Neural-network predictions for possibly hypothetical materials (not calculations):

With ML-r2SCAN+U, we obtain for Ca3Mg2MnFe3P8O31 [P-1, no. 2] an electron density-of-states effective mass of 19 m₀.